Estimates, from a fitted model

Columns: ML-estimated atomic volume Ω [Å³]; ML-estimated enthalpy of formation from the elements [eV/atom]; ML-estimated heat conductivity [W/(m K)]; ML-estimated shear modulus [GPa]
O$_6$H$_4$Cl$_5$Mo$_2$Cr$_4$ is 14.40 -1.5 3.4 26.1
HfGeIr is 16.37 -0.9 6.5 92
Ge3NiP4 is 18.66 -0.22 9 49.5
KRb3Ba4Al4O12 is 17.35 -3.0 1.3 32.7
Na6Ge8Te9Si2Se6 is 28.1 -0.49 0.56 10.8
Na$_8$CaSiIr$_3$O$_{13}$ is 12.26 -1.8 2.2 32.8
BaH6C2NClO is 11.40 -0.8 1.2 12.0
LaC8NO8 is 13.78 -1.1 2.9 13.3
CdAg$_2$GeSe$_4$ is 25.8 -0.35 0.55 14.5
Rb$_3$LaMo$_2$CO$_{13}$ is 17.23 -2.2 1.1 16.7
NaLiH$_9$C$_2$N is 9.08 -0.30 1.7 10.0
InRh$_2$Cl$_5$ is 22.7 -0.9 1.6 12.1
CaCuSeCl2O3 is 18.09 -1.6 1.8 16.1
C$_{13}$Li$_5$Cl$_2$Se$_2$ is 14.24 -0.30 5.0 14.9
FeNiO$_2$ is 9.97 -1.4 11 65
BaGa$_2$H$_6$SNO$_5$ is 11.67 -1.4 1.2 20.6